Within ML-r2SCAN+rVV10 with HSE06 band edges, cubic CoSi₂(110) on a rhombohedral LaAlO₃(011̄2) substrate (remark: this method failed a lab check) is found to have a Schottky barrier Φn of 2.4 eV.

Fm-3m ThN(100) on F-43m GaAs(111)B was studied in ML-r2SCAN+rVV10 with HSE06 band edges (remark: this method failed a lab check), where its Schottky barrier Φn equals 0.7 eV.

tetragonal In(001) on a tetragonal PbClF(001) substrate was studied in ML-r2SCAN+rVV10 with HSE06 band edges (remark: this method failed a lab check), where its Schottky barrier Φn equals 0.4 eV.

Within ML-r2SCAN+rVV10 with HSE06 band edges, cubic Ag(100) on a tetragonal Bi₂O₂Se(101) substrate (remark: this method failed a lab check) is found to have a Schottky barrier Φn of -0.4 eV.

hexagonal WC(101̄1) on an orthorhombic InGaN₂(100) [wurtzite (11-20)] substrate was studied in ML-r2SCAN+rVV10 with HSE06 band edges (remark: this method failed a lab check), where its Schottky barrier Φn equals -0.3 eV.

cubic NdHg(100) on a trigonal HfSe₂(0001) substrate was studied in ML-r2SCAN+rVV10 with HSE06 band edges (remark: this method failed a lab check; 4f levels left out), where its Schottky barrier Φn equals 0.1 eV.

Within ML-r2SCAN+rVV10 with HSE06 band edges, Fd-3m PrMg2(100) on P4/nmm AgLaOS(102) (remark: this method failed a lab check; 4f levels left out) is found to have a Schottky barrier Φn of 0.3 eV.

Within ML-r2SCAN+rVV10 with HSE06 band edges, cubic ThN(110) on a HfO₂(110) [Pca2₁] substrate (remark: this method failed a lab check) is found to have a Schottky barrier Φn of 1.4 eV.

Within ML-r2SCAN+rVV10 with HSE06 band edges, orthorhombic CrB(111) on a hexagonal CaIn₂P₂(0001) substrate (remark: this method failed a lab check) is found to have a Schottky barrier Φn of 1.1 eV.

Within ML-r2SCAN+rVV10 with HSE06 band edges, cubic LaBi(100) on a cubic CdTe(110) substrate (remark: this method failed a lab check) is found to have a Schottky barrier Φn of 0.3 eV.

Pnma Co2Si(100) on Fm-3m SrTe(100) was studied in ML-r2SCAN+rVV10 with HSE06 band edges (remark: this method failed a lab check), where its Schottky barrier Φn equals 0.7 eV.

hexagonal Hf(101̄1) on a cubic Sc₂O₃(110) substrate was studied in ML-r2SCAN+rVV10 with HSE06 band edges (remark: this method failed a lab check), where its Schottky barrier Φn equals 1.0 eV.

cubic Pd₁₆S₇(110) on an InSe(0001) [P6₃/mmc] substrate was studied in ML-r2SCAN+rVV10 with HSE06 band edges (remark: this method failed a lab check), where its Schottky barrier Φn equals 0.1 eV.

hexagonal YSi₂(101̄1) on a hexagonal AlN(0001)B substrate, lattice match 3 was studied in ML-r2SCAN+rVV10 with HSE06 band edges (remark: this method failed a lab check), where its Schottky barrier Φn equals 2.3 eV.

Within ML-r2SCAN+rVV10 with HSE06 band edges, tetragonal Sr₂Nb₅O₉(001) on a trigonal Ge₂Sb₂Te₅(0001) substrate (remark: this method failed a lab check) is found to have a Schottky barrier Φn of -0.2 eV.

Within ML-r2SCAN+rVV10 with HSE06 band edges, monoclinic ZrTe₃(101) on an orthorhombic Sb₂Se₃(100) substrate (remark: this method failed a lab check) is found to have a Schottky barrier Φn of 0.5 eV.